# A fitted model's guesses for real and hypothetical materials (not simulated directly)

1. Ni2In/AlAs(001): ML-r2SCAN with HSE06 band edges (remark: this method failed a lab check) electron barrier 0.9 eV
2. TaC/6H-SiC(000-1): ML-r2SCAN with HSE06 band edges (remark: this method failed a lab check) electron barrier 0.1 eV
3. MnAs/Si(110): ML-r2SCAN with HSE06 band edges (remark: this method failed a lab check) electron barrier 0.5 eV
4. Ir2Si/H-terminated diamond(111): ML-r2SCAN with HSE06 band edges (remark: this method failed a lab check) electron barrier 4.8 eV